{"formula": "amorphous Si₁₅S₅₄Te₃₁", "xc": "ML-r²SCAN+D3", "remark": "a learned potential made the glass", "energy of formation (E_form) [eV per atom]": -0.23}
{"formula": "In0.1875Ga0.8125As/GaAs0.125Sb0.875 on InAs(001)", "xc": "ML-HSE06 + SOC", "remark": "this method failed a lab check", "hole barrier from the first layer into the second layer [eV]": -0.26}
{"formula": "KCoZrS₃", "sg": "P2₁/m", "case": "K interstitial (Kᵢ)", "xc": "ML-HSE06", "remark": "further charges may be stable", "(1+/0) thermodynamic transition level above the valence band edge [eV]": 1.35}
{"formula": "film of TaPd₂ on ZnTe(001)", "xc": "ML-r²SCAN", "specific interfacial energy [J/m^2]": 0.90}
{"formula": "Si0.28125Ge0.71875/Zn0.4375Cd0.1875Mg0.375S on Si0.25Ge0.75(110)", "xc": "ML-HSE06 + SOC", "remark": "this method failed a lab check", "electron barrier from the first layer into the second layer [eV]": 0.03}
{"formula": "Ti(0001) contact to ZnSiN₂(100)", "xc": "ML-r²SCAN+rVV10 with HSE06 band edges", "remark": "this method failed a lab check", "electron barrier height [eV]": 1.87}
{"formula": "Ca4AlGa", "sg": "I422", "xc": "ML-r²SCAN", "ω_p [eV]": 3.00}
{"formula": "Sr6Al4NiO13", "sg": "C2", "case": "(110) surface, from the bulk band edges", "xc": "ML-HSE06", "ionisation energy [eV]": 5.28}
{"formula": "Hf₃Zr₆Zn₂In₄Ga₁₈", "sg": "Pmmn", "xc": "ML-r²SCAN", "shear modulus G [GPa]": 65}
{"formula": "Ti₃Au₂(100) surface", "sg": "P4/nmm", "xc": "ML-r²SCAN", "electron work function [eV]": 3.68}
{"formula": "TaZr₂(100) surface", "sg": "Cmcm", "xc": "ML-r²SCAN+rVV10", "electron work function [eV]": 3.44}
{"formula": "1L α-In₂Se₃ (octahedral In down)/Cu(100) interface", "xc": "ML-r²SCAN+rVV10 with HSE06 band edges", "remark": "this method failed a lab check", "electron barrier height [eV]": -0.44}
{"formula": "TmMgScCS2", "sg": "P3m1", "xc": "ML-r²SCAN+rVV10", "remark": "without LO-TO splitting", "maximum zone-center phonon frequency (no LO-TO splitting) [cm⁻¹]": 560}
{"formula": "junction between Si₀.₀₉₃₇₅Ge₀.₈₁₂₅Sn₀.₀₉₃₇₅ and In₀.₁₈₇₅Ga₀.₈₁₂₅As₀.₂₅Sb₀.₇₅ on a (001) InP substrate", "xc": "ML-HSE06 + SOC", "remark": "this method failed a lab check", "electron barrier from the first layer into the second layer [eV]": 0.33}
{"formula": "junction between GaAsP (P content 12.5%) and HgZnSe (Hg content 56.25%) on a (001) In₀.₃₁₂₅Ga₀.₆₈₇₅P substrate", "xc": "ML-HSE06 + SOC", "remark": "this method failed a lab check", "electron barrier from the first layer into the second layer [eV]": -1.06}
{"formula": "K2MnNF9", "sg": "P21", "xc": "ML-r²SCAN", "average electron effective mass [mₑ]": 30}
{"formula": "Rb₆Mn₂ZrO₂Cl₁₀", "sg": "I4/mmm", "xc": "ML-r²SCAN+U+rVV10", "shear modulus G [GPa]": 15.2}
{"formula": "CsMgScSe₃", "sg": "Cmcm", "xc": "ML-r²SCAN+rVV10", "estimated electronic band gap [eV]": 2.23}
{"formula": "Sr₇Cd₈BeTe₈S₈", "sg": "Cm", "xc": "ML-HSEsol", "estimated electronic band gap [eV]": 2.14}
{"formula": "film of YGa on AlN(101̄0)", "xc": "ML-r²SCAN with HSE06 band edges", "remark": "this method failed a lab check", "electron barrier height [eV]": 2.43}
{"formula": "amorphous 53Al₂O₃-17.9Ta₂O₅-29.1MgO (mol%)", "xc": "ML-r²SCAN", "remark": "a learned potential made the glass", "energy of formation (E_form) [eV per atom]": -3.05}
{"formula": "La₃Bi₂Sb", "sg": "Immm", "xc": "ML-r²SCAN", "room-temperature resistivity [uOhm cm]": 41.2}
{"formula": "CaHoGaO₄", "sg": "Pnma", "xc": "ML-r²SCAN", "E_f [eV per atom]": -3.14}
{"formula": "Ba₂(BO₃)I", "sg": "P3̄m1", "case": "at a temperature of 300 K", "xc": "ML-r²SCAN", "lattice thermal conductivity κ_pure of isotopically pure material [W/(m K)]": 1.70}
{"formula": "Al₁₈Cu₆Ni₆O₄₁", "sg": "P2₁2₁2", "case": "at a temperature of 300 K", "xc": "ML-r²SCAN+U", "lattice thermal conductivity κ_pure of isotopically pure material [W/(m K)]": 9.9}
{"formula": "largely disordered La3Ni on amorphous HfSiO4", "xc": "ML-r²SCAN", "remark": "a learned potential made the glass", "unrelaxed W_sep [J/m^2]": 3.13}
{"formula": "Sc₂Co₃Al", "sg": "P6₃/mmc", "xc": "ML-r²SCAN", "ω_p [eV]": 2.83}
{"formula": "Y₄Hf₂Zr₅As₈N", "sg": "P2/m", "xc": "ML-HSE06", "estimated electronic band gap [eV]": 0.00}
{"formula": "amorphous Si80Mg14Y6 oxide", "xc": "ML-r²SCAN with HSE06's shift", "remark": "a learned potential made the glass; this method failed a lab check", "estimated E_g (Tauc) [eV]": 6.71}
{"formula": "MnPO₄", "sg": "Pnma", "case": "N dopant on an O site (NO)", "xc": "ML-HSE06", "remark": "further charges may be stable", "(1+/0) thermodynamic transition level above the valence band edge [eV]": 0.45}
{"formula": "Ta₂O₅(100) covered by Au(111)", "xc": "ML-r²SCAN+rVV10 with HSE06 band edges", "electron barrier height [eV]": 0.85}
{"formula": "LiCl(001) covered by Ag(001)", "xc": "ML-r²SCAN+rVV10", "remark": "this method failed a lab check", "work of separation [J/m^2]": 0.37}